Values estimated by a neural network for known or invented materials (not calculations):

When largely disordered NiZr on amorphous HfSiO4 with 7 O/nm² between them is calculated with ML-r²SCAN (remark: a learned potential made the glass), the unrelaxed work of separation is 2.5 J/m².

We ran ML-r²SCAN on the Cu3Ta/HfO2 interface, with 4.5 interfacial O atoms per nm² (remark: a learned potential made the glass) and found that its unrelaxed work of separation is 3.1 J/m².

We ran ML-r²SCAN on largely disordered Pb3Ru on amorphous HfO2 (remark: a learned potential made the glass) and found that its unrelaxed work of separation is 0.3 J/m².

We ran ML-r²SCAN on AgAu on amorphous ZrO2 (remark: a learned potential made the glass) and found that its unrelaxed work of separation is 0.6 J/m².

When the AuHf/ZrO2 interface, with 2 interfacial O atoms per nm² is calculated with ML-r²SCAN (remark: a learned potential made the glass), the unrelaxed work of separation is 4.1 J/m².

When the crystalline MoTa/SiO2 interface is calculated with ML-r²SCAN (remark: a learned potential made the glass), the unrelaxed work of separation is 2.1 J/m².

We ran ML-r²SCAN on the PtSn/HfSiO4 interface (remark: a learned potential made the glass) and found that its unrelaxed work of separation is 0.3 J/m².

We ran ML-r²SCAN on MnAl on amorphous Al2O3 (remark: a learned potential made the glass) and found that its unrelaxed work of separation is 1.4 J/m².

We ran ML-r²SCAN on the PbPt/Al2O3 interface, with 4.5 interfacial O atoms per nm² (remark: a learned potential made the glass) and found that its unrelaxed work of separation is 1.8 J/m².

We ran ML-r²SCAN on Tc3Ru on amorphous HfSiO4 (remark: a learned potential made the glass) and found that its unrelaxed work of separation is 1.4 J/m².

We ran ML-r²SCAN on the Mo3In/HfO2 interface (remark: a learned potential made the glass) and found that its unrelaxed work of separation is 1.1 J/m².

We ran ML-r²SCAN on the YSc/SiO2 interface (remark: a learned potential made the glass) and found that its unrelaxed work of separation is 3.8 J/m².

When crystalline Nb3Ta on amorphous HfSiO4 is calculated with ML-r²SCAN (remark: a learned potential made the glass), the unrelaxed work of separation is 2.3 J/m².

We ran ML-r²SCAN on the crystalline Y3Hf/Al2O3 interface, with 2 interfacial O atoms per nm² (remark: a learned potential made the glass) and found that its unrelaxed work of separation is 4.1 J/m².

We ran ML-r²SCAN on the Os3Ir/ZrO2 interface (remark: a learned potential made the glass) and found that its unrelaxed work of separation is 2.3 J/m².

We ran ML-r²SCAN on crystalline BiN on amorphous HfO2 (remark: a learned potential made the glass) and found that its unrelaxed work of separation is 1.0 J/m².

When the crystalline Ir3Nb/SiO2 interface is calculated with ML-r²SCAN (remark: a learned potential made the glass), the unrelaxed work of separation is 1.6 J/m².

We ran ML-r²SCAN on the Mn3Ir/Al2O3 interface (remark: a learned potential made the glass) and found that its unrelaxed work of separation is 2.0 J/m².

We ran ML-r²SCAN on the AlCu/ZrO2 interface (remark: a learned potential made the glass) and found that its unrelaxed work of separation is 1.9 J/m².

We ran ML-r²SCAN on the Ta3Rh/ZrO2 interface (remark: a learned potential made the glass) and found that its unrelaxed work of separation is 3.5 J/m².

We ran ML-r²SCAN on Ca3Ir on amorphous SiO2 (remark: a learned potential made the glass) and found that its unrelaxed work of separation is 2.4 J/m².

When the Ir3Ta/HfSiO4 interface is calculated with ML-r²SCAN (remark: a learned potential made the glass), the unrelaxed work of separation is 1.4 J/m².

When the ScZr/ZrO2 interface, with 4.5 interfacial O atoms per nm² is calculated with ML-r²SCAN (remark: a learned potential made the glass), the unrelaxed work of separation is 4.3 J/m².

When the Zn3Al/HfSiO4 interface is calculated with ML-r²SCAN (remark: a learned potential made the glass), the unrelaxed work of separation is 0.7 J/m².

When the largely disordered AgPb/ZrO2 interface is calculated with ML-r²SCAN (remark: a learned potential made the glass), the unrelaxed work of separation is 0.3 J/m².

When the crystalline Ga3Ta/Al2O3 interface is calculated with ML-r²SCAN (remark: a learned potential made the glass), the unrelaxed work of separation is 0.9 J/m².

When the crystalline IrTc/Al2O3 interface is calculated with ML-r²SCAN (remark: a learned potential made the glass), the unrelaxed work of separation is 1.8 J/m².

When the Bi3In/SiO2 interface is calculated with ML-r²SCAN (remark: a learned potential made the glass), the unrelaxed work of separation is 0.1 J/m².

When the Rh3Si/Al2O3 interface is calculated with ML-r²SCAN (remark: a learned potential made the glass), the unrelaxed work of separation is 1.2 J/m².

We ran ML-r²SCAN on La3V on amorphous ZrO2 (remark: a learned potential made the glass) and found that its unrelaxed work of separation is 3.9 J/m².

We ran ML-r²SCAN on Au3Pd on amorphous HfO2 (remark: a learned potential made the glass) and found that its unrelaxed work of separation is 0.7 J/m².

We ran ML-r²SCAN on the crystalline WZr/Al2O3 interface (remark: a learned potential made the glass) and found that its unrelaxed work of separation is 3.7 J/m².